BGaBi2 (space group Pbcm), (010) surface by ML-DFT-PBEsol => surface energy per unit area 0.24 J/m²
monoclinic Y2GaN3 (space group No. 15) by ML-r2SCANh (remark: without LO-TO splitting) => highest optical phonon frequency at Γ 804 cm⁻¹
YGa6 on diamond(111) by ML-r2SCAN with HSE06 band edges (remark: this method failed a lab check) => n-type barrier height 4.28 eV
Na3Li2BaZrNiAs4 (space group P1) by ML-r2SCAN+rVV10 => elastic shear modulus 23.5 GPa
Cmc21 Si2N2O(100) on P31c Si3N4(10-10) by ML-r2SCAN+rVV10 with HSE06 band edges => valence-band offset (Si2N2O minus Si3N4) -0.71 eV
HoTaSi (space group Cmcm), (001) surface by ML-DFT (LDA) => vacuum work function 3.36 eV
Ba2PtSe (space group R-3m) by ML-r2SCAN+rVV10 => hole eff. mass 1.12 m0
KHoSe2 (space group R-3m), (10-11) surface, from the bulk band edges by ML-r2SCAN+rVV10 (remark: 4f levels left out) => ionization potential 4.60 eV